Surrogate-model predictions

According to ML-predicted HSE06, the C(O)–Va(Zr) complex in monoclinic O2Zr (P2_1/c) has a binding energy (positive if they attract) (between neutral defects) of 9.08 eV.
At the ML-predicted HSE06 level, the P(Ga)–Va(N) complex in GaN shows a binding energy (positive if they attract) (P_Ga(0) + v_N(0) → P_Ga–v_N(0)) of 1.98 eV.
At the estimated HSE06 level, the In(Hf)–Si(O) complex in monoclinic HfO2 (P2_1/c) shows a binding energy (positive if they attract) (In_Hf(-1) + Si_O(0) → In_Hf–Si_O(-1)) of 0.64 eV.
According to estimated HSE06, the Co(i)–Li(i) complex in AsGa has a binding energy (positive if they attract) (Co_i(+1) + Li_i(+1) → Co_i–Li_i(+2)) of -0.23 eV.
At the ML-predicted HSE06 level, Ga on Si's site next to interstitial F in 3C-SiC (F-43m) shows a binding energy (positive if they attract) (Ga_Si(-1) + F_i(+1) → Ga_Si–F_i(0)) of 0.58 eV.
According to ML-HSE06, Na on Al's site next to interstitial H in rhombohedral LaAlO3 (R-3c) has a binding energy (positive if they attract) (Na_Al(-1) + H_i(+1) → Na_Al–H_i(0)) of 0.8 eV.
According to estimated HSE06, the O(Al)–H(i) complex in theta-Al2O3 (C2/m) has a binding energy (positive if they attract) (O_Al(-3) + H_i(-1) → O_Al–H_i(-4)) of 0.64 eV.
According to ML-HSE06, Be on Ga's site next to interstitial vanadium (V, which isn't a vacancy) in β-Ga2O3 (C2/m) has a binding energy (positive if they attract) (Be_Ga(-1) + vanadium_i(+3) → Be_Ga–vanadium_i(+2)) of 2.33 eV.
According to surrogate HSE06, the Br(Te)–Na(Cd) complex in CdTe has a binding energy (positive if they attract) (Br_Te(+1) + Na_Cd(-1) → Br_Te–Na_Cd(0)) of 0.74 eV.
According to ML-HSE06, the Ag(Si)–Au(Si) complex in Si has a binding energy (positive if they attract) (Ag_Si(-1) + Au_Si(-1) → Ag_Si–Au_Si(-2)) of 1.45 eV.
At the ML-predicted HSE06 level, a substitutional Zn impurity neighboring vanadium in an interstitial position in Ge shows a binding energy (positive if they attract) (between neutral defects) of 2.35 eV.
According to surrogate HSE06, the W(B)–Va(B) complex in cubic AsB has a binding energy (positive if they attract) (W_B(0) + v_B(-2) → W_B–v_B(-2)) of 1.88 eV.
According to estimated HSE06, the Hf(Zr)–Zn(Zr) complex in zircon-type O4SiZr has a binding energy (positive if they attract) (Hf_Zr(0) + Zn_Zr(-2) → Hf_Zr–Zn_Zr(-2)) of 0.1 eV.
According to ML-estimated HSE06, the B(Zr)–Cu(i) complex in ordered Hf0.5Zr0.5O2 (Pc) (an ordered alloy) has a binding energy (positive if they attract) (B_Zr(-1) + Cu_i(+1) → B_Zr–Cu_i(0)) of 1.41 eV.
At the estimated HSE06 level, the Sn(B)–F(i) complex in h-BN shows a binding energy (positive if they attract) (Fermi level at the conduction band's bottom) of -0.94 eV.
At the ML-predicted HSE06 level, the Cr(i)–O(i) complex in rutile O2Ti (P4_2/mnm) shows a binding energy (positive if they attract) (Cr_i(0) + O_i(-2) → Cr_i–O_i(-2)) of 0.34 eV.
According to ML-HSE06, the Li(i)–Li(i) complex in low quartz (O2Si) has a binding energy (positive if they attract) (Fermi level at the valence band's top) of -1.17 eV.
At the estimated HSE06 level, the Li(Al)–Sb(Al) complex in AlN shows a binding energy (positive if they attract) (Li_Al(-2) + Sb_Al(+2) → Li_Al–Sb_Al(0)) of 2.25 eV.
According to ML-predicted HSE06, the Sn(Zn)–Ti(Zn) complex in OZn has a binding energy (positive if they attract) (Fermi level at the conduction band's bottom) of 0.16 eV.
At the ML-predicted HSE06 level, Zn on Si's site next to interstitial H in β-Si3N4 (P63/m) shows a binding energy (positive if they attract) (Fermi level at mid-gap) of 2.06 eV.
According to ML-HSE06, the Lu(Zn)–Na(Zn) complex in zinc blende SZn (F-43m) has a binding energy (positive if they attract) (between neutral defects) of 3.71 eV.
At the ML-estimated HSE06 level, Cd on Ca's site next to Cl on F's site in CaF2 (Fm-3m) shows a binding energy (positive if they attract) (Cd_Ca(0) + Cl_F(+1) → Cd_Ca–Cl_F(+1)) of 0.8 eV.
At the ML-estimated HSE06 level, the Au(Ge)–Va(Si) complex in zinc blende Si0.5Ge0.5 (an ordered alloy) shows a binding energy (positive if they attract) (between neutral defects) of 1.73 eV.
According to surrogate HSE06, the F(O)–Sb(Cu) complex in Cu2O (Pn-3m) has a binding energy (positive if they attract) (F_O(0) + Sb_Cu(+1) → F_O–Sb_Cu(+1)) of 1.89 eV.